NaCa₂Np₃Te₆O₂₄ (P-1) was studied in ML-DFT (r2SCAN) (remark: without LO-TO splitting), where its highest phonon wavenumber at q = 0 (without LO–TO splitting) equals 829 1/cm. Within ML-r2SCAN+U, FeTaO₄ (P-42₁m) (remark: without LO-TO splitting) is found to have a highest phonon wavenumber at q = 0 (without LO–TO splitting) of 852 1/cm. LiCd₂IO₆ (R-3) was studied in ML-DFT (r2SCAN) (remark: without LO-TO splitting), where its highest phonon wavenumber at q = 0 (without LO–TO splitting) equals 713 1/cm. Within ML-DFT (r2SCAN), InNbO3 (R3m) (remark: without LO-TO splitting) is found to have a highest phonon wavenumber at q = 0 (without LO–TO splitting) of 699 1/cm. Within ML-DFT (r2SCAN), K₃NaHf₂Co₆S₁₅ (C2/m) (remark: without LO-TO splitting) is found to have a highest phonon wavenumber at q = 0 (without LO–TO splitting) of 384 1/cm. Pb3Fe3NbTe2O14 (P321) was studied in ML-r2SCAN+U (remark: without LO-TO splitting), where its highest phonon wavenumber at q = 0 (without LO–TO splitting) equals 795 1/cm. Within ML-DFT (r2SCAN), TiSrTeO₆ (Cmmm) (remark: without LO-TO splitting) is found to have a highest phonon wavenumber at q = 0 (without LO–TO splitting) of 793 1/cm. Within ML-DFT (r2SCAN), Ba₂AlTaO₆ (Fm-3m) (remark: without LO-TO splitting) is found to have a highest phonon wavenumber at q = 0 (without LO–TO splitting) of 783 1/cm. FeBr₂ (R-3m) was studied in ML-r2SCAN+U+rVV10 (remark: without LO-TO splitting), where its highest phonon wavenumber at q = 0 (without LO–TO splitting) equals 221 1/cm. Within ML-DFT (r2SCAN), Bi4Cu2O7 (C2/m) (remark: without LO-TO splitting) is found to have a highest phonon wavenumber at q = 0 (without LO–TO splitting) of 637 1/cm. Within ML-r2SCAN+rVV10, K₂Ag₂SiS₄ (Fddd) (remark: without LO-TO splitting) is found to have a highest phonon wavenumber at q = 0 (without LO–TO splitting) of 527 1/cm. Ba₇Mn₉B₆O₃₄ (R32) was studied in ML-r2SCAN+U (remark: without LO-TO splitting), where its highest phonon wavenumber at q = 0 (without LO–TO splitting) equals 1214 1/cm. Within ML-hybrid DFT (HSE06), Hf2NbO5N (P21/c) (remark: without LO-TO splitting) is found to have a highest phonon wavenumber at q = 0 (without LO–TO splitting) of 854 1/cm. Within ML-PBEsol+U, V7Ag8AsO24 (I-42d) (remark: without LO-TO splitting) is found to have a highest phonon wavenumber at q = 0 (without LO–TO splitting) of 947 1/cm. AcB3O6 (Ibam) was studied in ML-DFT (r2SCAN) (remark: without LO-TO splitting), where its highest phonon wavenumber at q = 0 (without LO–TO splitting) equals 1389 1/cm. Within ML-DFT (r2SCAN), BaNi₂Ge (Pmmn) (remark: without LO-TO splitting) is found to have a highest phonon wavenumber at q = 0 (without LO–TO splitting) of 284 1/cm. Cr₂ZrO₄ (C2/m) was studied in ML-DFT (r2SCAN) (remark: without LO-TO splitting), where its highest phonon wavenumber at q = 0 (without LO–TO splitting) equals 667 1/cm. Gd₆NiTe₂ (P-62m) was studied in ML-r2SCAN+rVV10 (remark: without LO-TO splitting), where its highest phonon wavenumber at q = 0 (without LO–TO splitting) equals 177 1/cm. K₂LiSb₃O₉ (Pn-3) was studied in ML-DFT (r2SCAN) (remark: without LO-TO splitting), where its highest phonon wavenumber at q = 0 (without LO–TO splitting) equals 773 1/cm. Cu₂FeSe₄ (I-42m) was studied in ML-r2SCAN+rVV10 (remark: without LO-TO splitting), where its highest phonon wavenumber at q = 0 (without LO–TO splitting) equals 276 1/cm. Within ML-DFT (r2SCAN), IrSi₇O₁₆ (C2) (remark: without LO-TO splitting) is found to have a highest phonon wavenumber at q = 0 (without LO–TO splitting) of 1202 1/cm. Within ML-r2SCANh, ordered Sr₀.₇₅Ba₀.₂₅O (Pm-3m) (remark: without LO-TO splitting) is found to have a highest phonon wavenumber at q = 0 (without LO–TO splitting) of 288 1/cm. CaFeGe₄O₁₀ (P4/ncc) was studied in ML-r2SCAN+U (remark: without LO-TO splitting), where its highest phonon wavenumber at q = 0 (without LO–TO splitting) equals 945 1/cm. NaPdPu₂S₄ (Cmcm) was studied in ML-r2SCAN+rVV10 (remark: without LO-TO splitting), where its highest phonon wavenumber at q = 0 (without LO–TO splitting) equals 324 1/cm.